Estimates, from a fitted model

We study Au1 P1 Se4, whose ML-estimated bandgap is 1.37 eV. We study C6 K2 Li1 Mn1 N6 (#225), whose ML-estimated highest phonon frequency is 2200 cm⁻¹. We study Gd0.2Tm0.8 intermetallic, whose ML-estimated work function is 3.28 electronvolts. We study Br2 Cd3 S2, whose ML-estimated hardness is 0.70 GPa.